Estimated by a model fitted to DFT

- Fm-3m CaF2(111) on Pnma SrCaSi(100): ML-estimated r2SCAN+rVV10 ideal work of separation (W_sep) 0.48 J m-2
- Fm-3m RbF(100) on F-43m BeTe(100): ML-estimated r2SCAN+rVV10 ideal work of separation (W_sep) 1.04 J m-2
- ErSb(100) on top of tetragonal YSi2(001): ML-estimated r2SCAN+rVV10 ideal work of separation (W_sep) 1.16 J m-2
- Sn(100) on top of CoAl2O4(110): ML-estimated r2SCAN+rVV10 (remark: this method failed a lab check: work of separation) ideal work of separation (W_sep) 0.88 J m-2
- Fm-3m LiI(100) on Fm-3m CrN(100): ML-estimated r2SCAN+rVV10 ideal work of separation (W_sep) 0.48 J m-2
- Pt5Se4(001) on top of Mo3Al2C(100): ML-estimated r2SCAN+rVV10 ideal work of separation (W_sep) 2.46 J m-2
- Fe3O4(110) on top of CuInSe2(110): ML-estimated r2SCAN+rVV10 (remark: this method failed a lab check: work of separation) ideal work of separation (W_sep) 1.07 J m-2
- MnSb(10-11) on top of ZnSnAs2(110): ML-estimated r2SCAN+rVV10 (remark: this method failed a lab check: work of separation) ideal work of separation (W_sep) 1.27 J m-2
- LaPt2(110) on top of HfMo2(100): ML-estimated r2SCAN+rVV10 ideal work of separation (W_sep) 4 J m-2
- PbSe(110) on top of Ba2BiSbO6(10-14): ML-estimated r2SCAN+rVV10 ideal work of separation (W_sep) 0.59 J m-2
- ZnGa2Te4(100) on top of CdGeAs2(100): ML-estimated r2SCAN+rVV10 ideal work of separation (W_sep) 1.24 J m-2
- Fm-3m Au(111) on Pa-3 RuSe2(100): ML-estimated r2SCAN+rVV10 (remark: this method failed a lab check: work of separation) ideal work of separation (W_sep) 1.18 J m-2
- monoclinic MoO2(010) on top of Ag2SiS3(001): ML-estimated r2SCAN+rVV10 (remark: this method failed a lab check: work of separation) ideal work of separation (W_sep) 0.42 J m-2
- W2B(211) on top of Sn(101): ML-estimated r2SCAN+rVV10 ideal work of separation (W_sep) 2.67 J m-2
- LaTe(100) on top of ZnIn2Te4(100): ML-estimated r2SCAN+rVV10 (remark: this method failed a lab check: work of separation) ideal work of separation (W_sep) 0.87 J m-2
- Fm-3m Cs2SnCl6(111) on Pna21 CdP2(100): ML-estimated r2SCAN+rVV10 ideal work of separation (W_sep) 0.26 J m-2
- SrNbO3(010) on top of AlP(100): ML-estimated r2SCAN+rVV10 (remark: this method failed a lab check: work of separation) ideal work of separation (W_sep) 2.12 J m-2
- Cs2SnCl6(111) on top of KNdS2(0001): ML-estimated r2SCAN+rVV10 ideal work of separation (W_sep) 0.31 J m-2
- P-3m1 BaMg2Sb2(0001) on C2/m HgCdO2(11-1): ML-estimated r2SCAN+rVV10 ideal work of separation (W_sep) 1.18 J m-2
- RbDyS2(0001) on top of As2Te3(001): ML-estimated r2SCAN+rVV10 ideal work of separation (W_sep) 0.32 J m-2
- AgMg(110) on Al-terminated 211 MAX-structured V2AlC(0001): ML-estimated r2SCAN+rVV10 (remark: this method has passed no lab check, and failed one on pairs that react) separation work 2.38 J m-2
- VTc(110) on top of Mg(0001): ML-estimated r2SCAN+rVV10 ideal work of separation (W_sep) 2.88 J m-2
- BaAg5(10-10) on top of TbZn(100): ML-estimated r2SCAN+rVV10 ideal work of separation (W_sep) 2.18 J m-2
- PtSn(10-10) on top of CuRhO2(01-12): ML-estimated r2SCAN+rVV10 (remark: this method failed a lab check: work of separation) ideal work of separation (W_sep) 1.47 J m-2